Estimates for ideal, clean interfaces

cubic Fe3Al(110)/monoclinic Ga4GeO8(001) junction / ML-estimated r2SCAN+rVV10 (remark: this method failed a lab check: work of separation) / work of separation per unit area 2.69 J m-2
hexagonal WC(10-11)/hexagonal LaZn5(10-10) junction / ML-estimated r2SCAN+rVV10 / work of separation per unit area 3.31 J m-2
cubic TbMg(110)/hexagonal Ti2AlC(0001) junction / ML-estimated r2SCAN+rVV10 / work of separation per unit area 2.67 J m-2
tetragonal Zr5Te4(100)/rhombohedral Sb(0001) junction / ML-estimated r2SCAN+rVV10 / work of separation per unit area 0.38 J m-2
cubic SrTiO3(100)/tetragonal Cu2ZnSnS4(001) junction / ML-estimated r2SCAN+rVV10 / work of separation per unit area 1.17 J m-2
cubic CaS(100)/orthorhombic Ca2Ge(001) junction / ML-estimated r2SCAN+rVV10 / work of separation per unit area 0.75 J m-2
Ir(111) in contact with NaCl(001) (rock salt type) / ML-estimated r2SCAN+rVV10 (remark: this method failed a lab check: a work of adhesion's change between two substrates) / interface separation energy 0.49 J m-2
orthorhombic CrB(111)/trigonal La2O2S(01-11) junction / ML-estimated r2SCAN+rVV10 (remark: this method failed a lab check: work of separation) / work of separation per unit area 1.53 J m-2
cubic CuI(110)/tetragonal AgGaSe2(101) junction / ML-estimated r2SCAN+rVV10 / work of separation per unit area 0.22 J m-2
C2/c Pd5B2(100) on P4/mbm Hf3Ge2(110) / ML-estimated r2SCAN+rVV10 / work of separation per unit area 4.01 J m-2
orthorhombic FeAl3Si2(100)/monoclinic Ga2O3(100) junction / ML-estimated r2SCAN+rVV10 (remark: this method failed a lab check: work of separation) / work of separation per unit area 0.95 J m-2
cubic Na(110)/4H SiC(11-20) junction / ML-estimated r2SCAN+rVV10 (remark: this method failed a lab check: work of separation) / work of separation per unit area 1.18 J m-2
tetragonal LaCuOSe(100)/cubic CdS(110) junction / ML-estimated r2SCAN+rVV10 / work of separation per unit area 0.66 J m-2
Ca(001) on MoB(110) (α-MoB structure) / ML-estimated r2SCAN+rVV10 (remark: this method has passed no lab check, and failed one on pairs that react) / interface separation energy 2.3 J m-2
tetragonal MoSi2(110)/trigonal Sc2C(0001) junction / ML-estimated r2SCAN+rVV10 / work of separation per unit area 3.39 J m-2
Pm-3m TiRu(110) on Pm-3m Ca3SnO(110) / ML-estimated r2SCAN+rVV10 (remark: this method failed a lab check: work of separation) / work of separation per unit area 1.63 J m-2
Tl(0001) in contact with AlN(10−10) (wurtzite type) / ML-estimated r2SCAN+rVV10 (remark: this method failed its lab check) / interface separation energy 0.95 J m-2
orthorhombic KAuO2(011)/hexagonal YSF(0001) junction / ML-estimated r2SCAN+rVV10 / work of separation per unit area 0.89 J m-2
Fm-3m TaC(100) on Pna21 ZnCl2(110) / ML-estimated r2SCAN+rVV10 (remark: this method failed a lab check: work of separation) / work of separation per unit area 0.7 J m-2
trigonal ZrSe2(0001)/cubic PbS(111) junction / ML-estimated r2SCAN+rVV10 / work of separation per unit area 0.29 J m-2
hexagonal Cr2AlC(0001)/trigonal SnS2(0001) junction / ML-estimated r2SCAN+rVV10 (remark: this method failed a lab check: work of separation) / work of separation per unit area 3.41 J m-2
orthorhombic V2C(010)/trigonal Ti6O(0001) junction / ML-estimated r2SCAN+rVV10 / work of separation per unit area 5.06 J m-2
tetragonal Nb4N5(100)/tetragonal Sr4P2O(101) junction / ML-estimated r2SCAN+rVV10 (remark: this method failed a lab check: work of separation) / work of separation per unit area 1.42 J m-2
tetragonal Mo5Ge3(100)/cubic Rh(100) junction / ML-estimated r2SCAN+rVV10 / work of separation per unit area 3.82 J m-2
La(001) in contact with AlN(10−10) (wurtzite type) / ML-estimated r2SCAN+rVV10 (remark: this method failed its lab check) / interface separation energy 2.15 J m-2
cubic LaPd3(100)/cubic LaZn(100) junction / ML-estimated r2SCAN+rVV10 / work of separation per unit area 3.45 J m-2
Fd-3m YRh2(100) on I-4 Cu2ZnSnS4(100) / ML-estimated r2SCAN+rVV10 (remark: this method failed a lab check: work of separation) / work of separation per unit area 2.98 J m-2
I4/mmm Y2BiO2(101) on Pm-3m VRh3(110) / ML-estimated r2SCAN+rVV10 / work of separation per unit area 2.33 J m-2
Pb(111) in contact with LaInO3(010) (orthorhombic perovskite type) / ML-estimated r2SCAN+rVV10 (remark: this method failed a lab check: a work of adhesion's change between two substrates) / interface separation energy 1.76 J m-2
Fm-3m Pd(111) on Pm-3m TmIn3(110) / ML-estimated r2SCAN+rVV10 / work of separation per unit area 3.46 J m-2
SnSe(100) [Pnma]/triclinic Fe3Al2Si3(001) junction / ML-estimated r2SCAN+rVV10 / work of separation per unit area 1.55 J m-2
Pm-3n Mo3Ga(110) on I23 Bi12GeO20(110) / ML-estimated r2SCAN+rVV10 (remark: this method failed a lab check: work of separation) / work of separation per unit area 2.68 J m-2